# Output of a DFT surrogate for known or invented materials (not calculations)

[ML-r2SCAN+U] Mn10ZnSi15PbO43 in P2/c: log moment slope with log volume = 0.02
[ML-DFT-r2SCAN] Ta2VFe in P4/mmm: log moment slope with log volume = 4.56